A fitted model's guesses for possibly hypothetical materials (not simulated directly)

Q: What does ML-r2SCAN+D3 give for a-Ga9Sb16Te58Se17 (at.%) (remark: a learned potential made the glass)?
A: The formation energy per atom is -0.1 eV per atom.

Task: estimate the ML-r²SCAN result for a-Si0.86Sc0.14O1.09N0.56 (remark: a learned potential made the glass).
Answer: formation energy per atom -2.3 eV per atom

Task: estimate the ML-r²SCAN result for a-Mg0.54Si0.46O0.81N0.43 (remark: a learned potential made the glass).
Answer: formation energy per atom -2.2 eV per atom

Q: What does ML-r²SCAN give for amorphous Sb52Al39Mo9 oxide (remark: a learned potential made the glass)?
A: The formation energy per atom is -2.3 eV per atom.

Q: What does ML-r²SCAN give for a-SiO2–La2O3 (88.3 mol% SiO2, 11.7 mol% La2O3) (remark: a learned potential made the glass)?
A: The formation energy per atom is -3.1 eV per atom.

Q: What does ML-r²SCAN give for amorphous Si50Al31Y19 oxide (remark: a learned potential made the glass)?
A: The formation energy per atom is -3.1 eV per atom.

Task: estimate the ML-r2SCAN+D3 result for a-Si17Te13Se70 (at.%) (remark: a learned potential made the glass).
Answer: formation energy per atom -0.2 eV per atom

Q: What does ML-r²SCAN give for a-Si0.58Y0.37Al0.05O1.09N0.47 (remark: a learned potential made the glass)?
A: The formation energy per atom is -2.7 eV per atom.